Estimated by a model fitted to DFT

Compound & Method & Remark & Interfacial work of separation [J m-2] \\
\hline
WN(0001) [P$\bar{6}$m2]/Ag$_{2}$F(10$\bar{1}$0) [P$\bar{3}$m1] & ML-predicted r2SCAN+rVV10 & - & 2.7 \\
Fm-3m HoS(100) on P6/mmm LaGa2(10-12) & ML-predicted r2SCAN+rVV10 & - & 1.3 \\
Ir(110) [Fm$\bar{3}$m]/Hf$_{2}$Te(001) [C2/m] & ML-predicted r2SCAN+rVV10 & - & 3.5 \\
Fdd2 PtF4(110) on Fm-3m CaF2(111) & ML-predicted r2SCAN+rVV10 & - & 0.8 \\
TiSb$_{2}$(110) [I4/mcm]/HfIr$_{3}$(100) [Pm$\bar{3}$m] & ML-predicted r2SCAN+rVV10 & - & 3.6 \\
TaIrTe$_{4}$(001) [Pmn2$_{1}$]/Sr$_{2}$In$_{2}$O$_{5}$(100) [Ima2] & ML-predicted r2SCAN+rVV10 & this method failed a lab check: work of separation & 0.6 \\
TaN(11$\bar{2}$0) [P$\bar{6}$m2]/MgPdF$_{6}$(01$\bar{1}$2) [R$\bar{3}$] & ML-predicted r2SCAN+rVV10 & this method failed a lab check: work of separation & 4.9 \\
HfW$_{2}$(100) [Fd$\bar{3}$m]/SrMg$_{2}$As$_{2}$(0001) [P$\bar{3}$m1] & ML-predicted r2SCAN+rVV10 & this method failed a lab check: work of separation & 2.7 \\
Pnma MoGe2(001) on Fd-3m PrMg2(111) & ML-predicted r2SCAN+rVV10 & - & 2.7 \\
Cu$_{2}$GeTe$_{3}$(010) [Imm2]/Pt$_{3}$Ge$_{2}$(100) [Pnma] & ML-predicted r2SCAN+rVV10 & - & 1.6 \\
B-ended rhombohedral MoB2-structured MoB$_{2}$(0001) covered by Sc(0001) & ML-predicted r2SCAN+rVV10 & this method has passed no lab check, and failed one on pairs that react & 5.4 \\
P63/mmc Ti2GaC(0001) on Fd-3m SrPd2(111) & ML-predicted r2SCAN+rVV10 & - & 2.6 \\
LaTe(100) [Fm$\bar{3}$m]/MgTi$_{2}$O$_{5}$(110) [Cmcm] & ML-predicted r2SCAN+rVV10 & this method failed a lab check: work of separation & 1 \\
YRh$_{2}$(100) [Fd$\bar{3}$m]/YAg(110) [Pm$\bar{3}$m] & ML-predicted r2SCAN+rVV10 & - & 3.2 \\
Pm-3n Mo3Ga(110) on P4/mmm FePt(101) & ML-predicted r2SCAN+rVV10 & - & 4.2 \\
ZrO$_{2}$(110) [Fm$\bar{3}$m]/SiSe$_{2}$(110) [Ibam] & ML-predicted r2SCAN+rVV10 & - & 0.3 \\